# A fitted model's guesses for known or invented materials

With ML-DFT-r2SCAN, we obtain for the Sc-Au-Co compound Sc3AuCo4 in I4/mmm a wavelength of the reflectance dip of 560 nm. With ML-r²SCAN+rVV10, we obtain for the Ir-In-Bi compound Ir3In2Bi2 in C2/m an ε2 at 2 eV excluding the intraband (Drude) term of 18. With ML-DFT-r2SCAN, we obtain for the Hf-Ti-Rh compound HfTi5Rh6 in Immm an estimated fundamental gap including spin–orbit effects of 0.0 eV. Calculations on the Sr-Ag-Zn-Al compound Sr2AgZn4Al3 in P-4m2 with ML-DFT-r2SCAN yield an ε2 at 0.75 eV excluding the intraband (Drude) term of 39. Calculations on chromium tungsten fluoride (CrWF6) in R-3 (at 300 K) with ML-r²SCAN+U yield a κL of 10 W/(m·K). Calculations on Pr8Ga6Te6Se3 in P4/mmm with ML-DFT-r2SCAN yield a maximum plasma frequency of 3.5 eV. Calculations on Li8Bi7SbO24 in Ima2 with ML-r²SCAN shifted to the HSE06 gap yield a refractive index n in the crystallographic c direction at λ = 589 nm of 2.2. With ML-DFT-r2SCAN, we obtain for strontium gallium oxide (Sr3Ga4O9) in Cmm2 a valence band DOS mass of 10 m_e. Calculations on Al(111) on a Cu3NbS4(110) substrate with ML-r²SCAN+rVV10 yield a shortest nearest-neighbour distance across the interface of 2.4 Å. Calculations on MgPt2Sb in Fm-3m with ML-DFT-r2SCAN yield a bulk modulus of 137 GPa. Calculations on the Sr-Ca-Al compound SrCa2Al4 in Immm with ML-DFT-r2SCAN yield a R(633 nm) of 60 %. With ML-DFT-r2SCAN, we obtain for lanthanum aluminum nitride (La2AlN3) in Immm (at 300 K) a κL of 7 W/(m·K).